| Compound | Symmetry | Functional | Total (electronic + ionic) dielectric constant |
|---|---|---|---|
| InBa3P3 | Pnma | ML-r²SCANh | 18.7 |
| TiMgBi2O6 | R3 | ML-r2SCAN meta-GGA | 42.6 |
| GaInNiF6 | P312 | ML-r²SCAN+U and HSE06 | 11.7 |
| NiCu2N6O18 | P-1 | ML-r²SCAN+U and HSE06 | 4.87 |
| GdBaLiS3 | Cmcm | ML-r²SCAN and r²SCAN+rVV10 | 13.7 |
| LiCdAs | P4/nmm | ML-HSEsol | 21.8 |
| Na6PS5I | Cc | ML-r2SCAN meta-GGA | 7.5 |
| UTl2CsBr6 | P21/c | ML-r²SCAN+U+rVV10 and HSE06 | 9.1 |
| Mn2RaAs2 | I4/mmm | ML-r²SCAN and PBEsol+U | 21.4 |
| Ag2GeS3 | Cc | ML-r²SCAN and r²SCAN+rVV10 | 10.5 |
| C9H12CuN4O4 | P-1 | ML-r2SCAN meta-GGA | 4.27 |
| Ba8Ge3TeO16 | Ama2 | ML-r2SCAN meta-GGA | 19.6 |
| CoFeO3 | Pna21 | ML-r²SCAN+U, with HSE06's ε∞ | 15.2 |
| Nb2MgO6 | P42/mnm | ML-r2SCAN meta-GGA | 55.4 |
| RbSiSnBi4F19 | Cmce | ML-r2SCAN meta-GGA | 24.4 |
| Mo2Rb3Br9 | P63/mmc | ML-r²SCAN+U+rVV10 and HSE06 | 6.30 |
| HfGeS4 | Cmc21 | ML-r²SCAN+rVV10 and HSE06 | 10.4 |
| Rb6MgCd3Cl18 | P1 | ML-r2SCAN meta-GGA | 8.3 |
| Be3Na3P11 | P42/nmc | ML-r2SCAN meta-GGA | 11.2 |
| CaRa2C6O6N6 | R-3 | ML-r2SCAN meta-GGA | 7.8 |
| CrAsO4 | P3121 | ML-r2SCAN meta-GGA | 7.1 |
| Ca3Na2KSi6O18 | C2/c | ML-r²SCAN and HSE06 | 7.0 |
| Ga6Ba5O14 | Cmc21 | ML-r²SCAN+rVV10 | 11.1 |
| PbNbF6 | R-3 | ML-r²SCAN+U, with HSE06's ε∞ | 12.7 |